| formula | space group | case | method | result |
|---|---|---|---|---|
| InGa2CrS6 | C2/c | - | ML-r2SCAN shifted to the HSE06 gap | predicted absorption threshold measured from the band-gap energy 0.176 eV |
| AuGa2Zn4 | P-42m | - | ML-r2SCAN+rVV10 | volume 16.6 Å³ per atom |
| N2O(SeO4)2 | P-1 | - | ML-r²SCAN | me* (DOS) 7.5 m₀ |
| P7S | Fm-3m | - | ML-r²SCAN | second-order elastic constant C44 20.3 GPa |
| Au3LaRh8 | P3m1 | - | ML-r²SCAN | second-order elastic constant C11 281 GPa |
| copper(II) hexafluorozirconate (CuZrF6) | P-1 | (01-2) face | ML-r²SCAN | mean in-plane tensile surface stress 0.26 N/m |
| potassium strontium hexanitrocuprate(II) (K2SrCu(NO2)6) | P2 | - | ML-r2SCAN+U | specific heat at constant volume at 298 K 0.759 J/g·K |
| VPtAu | Ama2 | - | ML-r²SCAN | D(EF) 0.566 per eV per atom |